Estimates, from a fitted model

For each compound: ML-estimated bandgap [eV]; ML-estimated fusion temperature [kelvin]; ML-estimated volume modulus [GPa]; ML-estimated coefficient of thermal conductivity [W m⁻¹ K⁻¹]; ML-estimated Debye θ [K]
Ca0.92Sm0.08O | 6.40 2611 112 7.2 596
Mg0.85Fe0.15SiN2 | 3.68 2030 181 11.0 816
Sb0.92Bi0.08SeBr | 1.77 680 22.8 0.75 147
CoDy2EuO5 | 2.07 2071 140 2.51 363
Fd-3m Ni1.98Cd0.02GeO4 | 3.59 2024 213 10.5 580
YbI3O9 | 3.46 920 44.2 1.72 255
Li2S0.95Se0.05 | 4.17 1596 40.0 8.0 562
Pa-3 CsLuSe2O6 | 5.00 1187 31.5 1.53 227
Ba3Ho2As4S16 | 2.48 1148 31.5 0.93 228
K3AsS4 | 3.07 920 18.6 1.23 198
Fm-3m CaSe0.96Te0.04 | 4.02 2356 52 6.7 319
Dy4Nd2Ba2S11 | 2.30 1915 69 1.11 270
Ga0.76Hg0.1Sb0.9Te0.24 | 0.62 861 49.1 1.98 222
TlHoSe2 | 1.50 1564 42.8 1.10 182
P42/mcm K2PtAg2S4 | 1.77 980 28.6 0.77 179
PbSnGa2Se6 | 1.69 989 30.9 0.68 181
BiAg2InCd2S6 | 1.60 1072 52 0.452 201
Ca10Si16B6O51 | 7.82 1676 114 2.61 649
Cs2ZrBr2F4 | 4.98 968 17.4 0.88 166
SnGa2SiS6 | 2.45 1082 31.4 1.11 250
Li2.95Na0.05Bi | 0.65 1042 27.6 1.89 259
KIn0.2W1.8O6 | 3.36 1266 69 2.04 294
Bi2Te2Se0.8S0.2 | 0.28 882 39.5 0.78 164
Ca4As0.1P2.9 | 1.61 1771 53 2.13 374
ZrNF (zirconium nitride fluoride) (R-3m) | 3.13 2101 157 6.8 516
Cs0.7Na0.3I | 5.55 816 12.6 0.57 122
SnH3CBr3 | 3.22 381 11.0 0.93 144
ZnS0.06Se0.94 | 2.65 1699 65 7.6 277
RbP (rubidium monophosphide) | 1.31 897 18.9 1.19 187
InAgGeSe4 | 1.69 989 33.8 0.80 187
Nd4S3O4 | 2.65 1895 97 3.34 323
Bi2Sn2Te4Se | 0.32 865 37.9 0.485 161